{"formula": "Zr0.65Pb0.35O1.65 glass", "xc": "ML-r2SCAN meta-GGA", "remark": "a learned potential made the glass", "ε(0)": 23.4}
{"formula": "ThO2(111)/AlP(110), lattice match 2", "xc": "ML-r²SCAN+rVV10 with HSE06 band edges", "VBO (ThO2 − AlP) [eV]": -2.62}
{"formula": "Pr4UN5", "sg": "I4/m", "xc": "ML-r²SCAN+rVV10", "B_0 [GPa]": 155}
{"formula": "Ca2 Ge1 O4", "sg": "No. 166", "case": "(10-17) slab", "xc": "ML-r²SCAN+rVV10", "E_vac − E_VBM [eV]": 5.19}
{"formula": "Fm-3m KCl(100) on I4/mmm Ba2SnO4(001)", "xc": "ML-r²SCAN+rVV10", "remark": "this method failed a lab check", "ideal work of separation [J/m²]": 0.40}
{"formula": "LiN2", "sg": "R-3m", "xc": "ML-r2SCAN meta-GGA", "B_0 [GPa]": 48.4}
{"formula": "intermetallic ScCu2Pd", "sg": "No. 194", "xc": "ML-r2SCAN meta-GGA", "predicted band-gap energy [eV]": 0.00}
{"formula": "Al0.3125Ga0.6875As0.75Sb0.25/Zn0.75Mg0.25Se0.6875Te0.3125 heterojunction, pseudomorphic on In0.3125Ga0.6875As(001)", "xc": "ML-HSE06+SOC", "remark": "this method failed a lab check", "CBO (Zn0.75Mg0.25Se0.6875Te0.3125 − Al0.3125Ga0.6875As0.75Sb0.25) [eV]": 0.01}